Machine-learning estimates, not calculations

Compound  Case  Theory  Binding energy (positive if they attract) (La_Ga(0) + F_i(-1) → La_Ga–F_i(-1)) [eV]
wurtzite GaN  La–F defect pair (La(Ga)–F(i))  surrogate HSE06  0.73